Predictions of a model fitted to DFT (not simulated directly).

orthorhombic ScPtCoO5 (space group Pbam), v_O^{×}, O-rich by ML-r²SCAN -> energy of formation 2.3 eV
Li12Mg3Ti2Zr7N18 (space group Cm), neutral N vacancy, N-rich by ML-r²SCAN -> energy of formation 3.8 eV
monoclinic KAuSn (space group C2/m), v_Au^{×}, Au-rich by ML-r²SCAN -> energy of formation 1.1 eV
monoclinic Cs5SnP3 (space group P2_1/c), v_P^{×}, P-rich by ML-r²SCAN+rVV10 -> energy of formation 1.6 eV
InIr2S4 (space group Fd-3m), neutral S vacancy, S-rich by ML-r²SCAN+rVV10 -> energy of formation 2.3 eV
triclinic Mg2Mn3O7 (space group P-1), v_O^{×}, O-rich by ML-r²SCAN -> energy of formation 3.3 eV
monoclinic ZrMoO4 (space group C2/m), v_O^{×}, O-rich by ML-r²SCAN -> energy of formation 5.3 eV
hexagonal HgRh3Zn2 (space group P6/mmm), v_Hg^{×}, Hg-rich by ML-PBEsol -> energy of formation 2.0 eV
monoclinic Ti3Ni4 (space group C2/m), v_Ni^{×}, Ni-rich by ML-r²SCAN -> energy of formation 1.6 eV
NaPbSiO4 (space group Cmcm), neutral O vacancy, O-rich by ML-r²SCAN+U -> energy of formation 1.5 eV
monoclinic NiSiO3 (space group C2/c), v_O^{×}, O-rich by ML-r²SCAN -> energy of formation 5.4 eV
BaAl(BO3)F2 (space group P-62c), neutral Ba vacancy, Ba-rich by ML-r²SCAN -> energy of formation 13.2 eV
cubic Sr4Y2ZnPdSe7 (space group Fd-3m), v_Y^{×}, Y-rich by ML-r²SCAN -> energy of formation 4.8 eV
rhombohedral Ni7VS16 (space group R-3), Va_Ni^{×}, Ni-rich by ML-r²SCAN+rVV10 -> energy of formation 1.6 eV
monoclinic Hf2CoNi6 (space group C2/m), v_Hf^{×}, Hf-rich by ML-r²SCAN -> energy of formation 4.2 eV
cubic Y3AlN (space group Pm-3m), v_N^{×}, N-rich by ML-r²SCAN -> energy of formation 4.7 eV
AuScSe2 (space group R-3m), neutral Se vacancy, Se-rich by ML-r²SCAN -> energy of formation 2.5 eV
rhombohedral TiVO3 (space group R-3), Va_V^{×}, V-rich by ML-r²SCAN+U -> energy of formation 2.1 eV
Th3As2Se (space group P4mm), neutral Se vacancy, Se-rich by ML-r²SCAN+rVV10 -> energy of formation 4.6 eV
CsSb5S8 (space group Cm), neutral Cs vacancy, Cs-rich by ML-r²SCAN+rVV10 -> energy of formation 3.9 eV
triclinic LuTiFeGeO7 (space group P-1), v_O^{×}, O-rich by ML-r²SCAN -> energy of formation 4.1 eV
rhombohedral ZrAs (space group R-3), v_Zr^{×}, Zr-rich by ML-r²SCAN -> energy of formation 2.5 eV
rhombohedral Hf2CBi (space group R-3m), v_Hf^{×}, Hf-rich by ML-r²SCAN -> energy of formation 2.5 eV
monoclinic AlHfO2(BO3) (space group Cc), v_O^{×}, O-rich by ML-r²SCAN -> energy of formation 6.5 eV